Surrogate-model predictions

We ran ML-estimated r²SCAN+rVV10 on Ba$_{2}$PCl(10-14) [R-3m] covered by C(111) [Fd-3m] and found that its interface separation energy is 1.58 J/m^2.